## PrZrCl7 (space group P21/c)
ML-HSE06 results
remark: 4f levels left out
estimated electronic band gap: 4.7 eV

## a-Zn0.52Ga0.35Si0.13O1.305
ML-r²SCAN results
remark: a learned potential made the glass
static dielectric constant: 11